Q: What does ML-hybrid DFT (HSE06) give for the (100) facet of orthorhombic potassium tetrachlorozincate (K2ZnCl4) (Pnma, no. 62) (from the bulk band edges)?
A: The valence band maximum below the vacuum level is 7.4 eV.

Task: estimate the ML-r2SCAN+rVV10 result for the (010) surface of Cr2Se9 (C2/c) (from the bulk band edges).
Answer: valence band maximum below the vacuum level 5.2 eV

Task: estimate the ML-r2SCAN+rVV10 result for a triclinic In2GeSe5(-112) slab (P-1, no. 2) (from the bulk band edges).
Answer: valence band maximum below the vacuum level 6.1 eV

Task: estimate the ML-r2SCAN+U result for a monoclinic Rb3PuO4(010) slab (P2/c, no. 13) (from the bulk band edges).
Answer: valence band maximum below the vacuum level 2.5 eV

Task: estimate the ML-hybrid DFT (HSE06) result for the (101) surface of SrMg2O3 (Cmmm) (from the bulk band edges).
Answer: valence band maximum below the vacuum level 4.9 eV

Q: What does ML-r2SCAN+U give for the (11-1) surface of LiFeF4 (P21/c) (from the bulk band edges)?
A: The valence band maximum below the vacuum level is 9.7 eV.

Q: What does ML-hybrid DFT (HSE06) give for an orthorhombic Ca2MnRuO5(001) slab (Pnma, no. 62) (from the bulk band edges)?
A: The valence band maximum below the vacuum level is 5.0 eV.

Task: estimate the ML-hybrid DFT (HSE06) result for a cubic Mg4V6ON12(100) slab (I-43m, no. 217) (from the bulk band edges).
Answer: valence band maximum below the vacuum level 6.2 eV